These calculated values have been blurred a little, so none is exact.

Note on aluminum-vacancy-assisted migration of aluminum-site rhenium in Al (Fm-3m, fcc) (remark: The lowest form has the vacancy as far from the guest as the definition allows, so they may repel, and be kept together only by the definition): vacancy formation energy with approximate r2SCAN meta-GGA is 0.4 eV.
If approximate r2SCAN meta-GGA is used for silver-vacancy-assisted migration of silver-site molybdenum in Ag (Fm-3m, fcc), the resulting vacancy formation energy is about 0.74 eV.
With exchange and correlation described by approximate r2SCAN meta-GGA, the vacancy formation energy for nickel-vacancy-assisted migration of nickel-site aluminum in Ni (Fm-3m, fcc) is 1.5 eV.
For ruthenium-vacancy-assisted migration of ruthenium-site titanium in Ru (P6_3/mmc, hcp), the approximate r2SCAN meta-GGA vacancy formation energy is 2.91 eV.
The vacancy formation energy obtained with approximate r2SCAN meta-GGA for Au migration by the vacancy mechanism in Ag (Fm-3m, fcc, on Ag's site, paired with a vacancy of Ag) is 0.92 eV.
Estimated vacancy formation energy for rhodium-vacancy-assisted migration of rhodium-site niobium in Rh (Fm-3m, fcc) (approximate r2SCAN meta-GGA): 1.71 eV.
Approximate r2SCAN meta-GGA puts the vacancy formation energy for platinum-vacancy-assisted migration of platinum-site indium in Pt (Fm-3m, fcc) at 0.02 eV.
System: ruthenium-vacancy-assisted migration of ruthenium-site cobalt in Ru (P6_3/mmc, hcp); functional: approximate r2SCAN meta-GGA; vacancy formation energy: 2.7 eV.
As for copper-vacancy-assisted migration of copper-site palladium in Cu (Fm-3m, fcc), the vacancy formation energy with approximate r2SCAN meta-GGA comes out at 1.40 eV.
The table lists the approximate r2SCAN meta-GGA vacancy formation energy for rhodium-vacancy-assisted migration of rhodium-site silicon in Rh (Fm-3m, fcc) as about 2.13 eV.
With approximate r2SCAN meta-GGA, the vacancy formation energy for titanium-vacancy-assisted migration of titanium-site gold in Ti (P6_3/mmc, hcp) is about 2.1 eV.
In the approximate r2SCAN meta-GGA description of niobium-vacancy-assisted migration of niobium-site molybdenum in Nb (Im-3m, bcc), the vacancy formation energy is 2.53 eV.
